| formula | space group | functional | formation energy per atom [eV/atom] |
|---|---|---|---|
| Sc2TaAs2N | Im-3 | ML-r2SCAN+rVV10 | -1.31 |
| Cu4Se | P-1 | ML-r2SCAN+rVV10 | 0.00 |
| YMgInCu | Pmmm | ML-r²SCAN | -0.32 |
| C11H18N2O3S2 | P-1 | ML-r2SCAN+rVV10 | -0.23 |
| Tl3In3B3AsSe8 | P21 | ML-r2SCAN+rVV10 | -0.41 |
| Sr2SnGeTe5 | Cmc21 | ML-r2SCAN+rVV10 | -0.94 |
| Al2GaSb3 | P-1 | ML-r2SCAN+rVV10 | -0.17 |
| AgIn5Ga4 | P4/mmm | ML-r²SCAN | 0.10 |